compound & space group & system & theory & remark & result \\
\hline
iron molybdenum oxide (FeMoO3) & P4mm & (100) surface plane & ML-r2SCAN+U+rVV10 & - & surface energy 1.42 J/m² \\
Cs$_{2}$Rb$_{2}$Ta$_{3}$MnBr$_{15}$ & P2/m & - & ML-r2SCAN+rVV10 & - & hole mass 4.7 m_e \\
Ge0.90625Sn0.09375/Si0.59375Ge0.40625 on Si0.53125Ge0.46875(001) & - & - & ML-HSE06 + spin-orbit coupling & this method failed a lab check & hole barrier from the first layer into the second 0.80 eV \\
Cs2VCl4F2 & C2/m & - & ML-r2SCAN+U & - & estimated band gap 1.69 eV \\
HfFe$_{4}$Sb & F$\bar{4}$3m & (210) facet & an ML model of the study of adsorption in HSE06+D4 (starting from r2SCAN's structures) & - & adsorption energy of CH3 by HSE06+D4 -0.11 eV \\
ZrNiAl & Amm2 & $\mathrm{Va_{Al}}$[0] defect, Al-rich chemical potentials & ML-PBEsol & - & formation energy 2.90 eV \\
ErMgMn & P$\bar{6}$2m & (0001) facet & ML-r²SCAN & - & surface energy 1.21 J/m² \\
non-crystalline La$_{2}$O$_{3}$–SnO$_{2}$ (39.9 mol% La$_{2}$O$_{3}$, 60.1 mol% SnO$_{2}$) & - & - & ML-r2SCAN+rVV10 & a learned potential made the glass & Young's modulus 92 GPa \\
HfZr$_{2}$C$_{2}$ & Immm & (001) facet & ML-RPBE & - & adsorption energy of CO by RPBE -2.91 eV \\
YPd$_{6}$Cu & P4/mmm & - & ML-r²SCAN & - & formation energy -0.44 eV per atom \\
Cs$_{2}$Zn$_{2}$S$_{3}$ & C2/m & - & ML-r²SCAN & - & mean lattice thermal conductivity with one isotope of each element at 300 K by the Boltzmann equation in r2SCAN 0.91 W/(m K) \\
RaSrAs$_{6}$ & Cm & - & ML-HSE06 & - & estimated band gap 0.00 eV \\
non-crystalline SiO$_{2}$–Al$_{2}$O$_{3}$–Ta$_{2}$O$_{5}$ (84.4 mol% SiO$_{2}$, 10.4 mol% Al$_{2}$O$_{3}$, 5.2 mol% Ta$_{2}$O$_{5}$) & - & - & ML-r²SCAN & a learned potential made the glass & formation energy -2.93 eV/atom \\
Sr$_{3}$Ca$_{8}$Mg$_{27}$Si$_{2}$Au$_{2}$ & P2$_{1}$/m & (20$\bar{1}$) facet & ML-r²SCAN & - & work function 3.21 eV \\
Cu3Au(111) on Si3N4(10−10) (α-silicon nitride structure) & - & - & ML-r2SCAN+rVV10 with HSE06 band edges & - & electron barrier 4.21 eV \\
Al$_{3}$Sc(111)/Ti-terminated PbTiO$_{3}$(100) stack & - & - & ML-r2SCAN+rVV10 & this method failed a lab check & work of separation 1.48 J/m² \\
ordered Cd$_{0.75}$Zn$_{0.25}$P$_{2}$ & P2$_{1}$ & - & ML-r²SCAN & - & static dielectric constant 11.6 \\
Cu$_{4}$Sb$_{3}$Te$_{2}$ & P6$_{3}$/mmc & - & ML-r²SCAN & - & formation energy 0.03 eV per atom \\
CaMnB$_{4}$ & Pbam & - & ML-PBEsol & - & shear modulus 186 GPa \\
Zr$_{2}$PuAl & P4/mmm & interchange of one Pu atom and one Zr atom, charge: 0 & ML-r²SCAN & - & energy to exchange two nearby atoms 0.45 eV \\
junction between KNbO$_{3}$ and Ba$_{0.5}$Ca$_{0.5}$Hf$_{0.25}$Ti$_{0.75}$O$_{3}$ on a (001) LaLuO$_{3}$ substrate & - & - & an ML model of a dielectric-dependent hybrid + spin-orbit coupling & this method failed a lab check & hole barrier from the first layer into the second 0.21 eV \\
TiN(001) on V-ended V3Si(111) (A15 structure) & - & - & ML-r2SCAN+rVV10 & this method failed a lab check & work of separation 2.79 J/m² \\
SrZn$_{2}$AsO$_{10}$ & P$\bar{1}$ & - & ML-r²SCAN & - & mean electron effective mass 16.8 electron masses \\
Nb(110)/Li$_{3}$PO$_{4}$(110) stack & - & - & ML-r2SCAN+rVV10 with HSE06 band edges & - & electron barrier 3.61 eV \\
ZnSe$_{2}$(100)/monoclinic Ga$_{2}$O$_{3}$(100) heterojunction & - & - & ML-r2SCAN+rVV10 with HSE06 band edges & - & valence offset (film less substrate) 2.30 eV \\
KIn$_{5}$Se$_{8}$ & C2 & - & ML-r2SCAN+rVV10 & - & mean electron effective mass 0.201 electron masses \\
Y$_{2}$MnBBi & P$\bar{1}$ & - & ML-r²SCAN & - & formation energy -0.57 eV per atom \\
Hf$_{7}$Mg$_{2}$Co$_{16}$Rh & P3m1 & (01$\bar{1}$1) facet & ML-r²SCAN & - & surface energy 2.42 J/m² \\
non-crystalline B$_{61}$C$_{16}$H$_{10}$N$_{13}$ (density 2.523 g/cm³) & - & - & ML-r2SCAN+rVV10 & a learned potential made the glass & Young's modulus 360 GPa \\
AgIn3As2Te2 & P-4m2 & Ag migration by the vacancy mechanism, charge: 1, path: the easiest & ML-r2SCAN+rVV10 on a learned potential's paths & - & migration barrier 0.83 eV \\
Y2SnSb & Cmcm & - & ML-PBEsol & - & shear modulus 36.9 GPa \\
CaAu5 on GaN(10-10) & - & - & ML-r²SCAN & - & interface energy 0.63 J/m² \\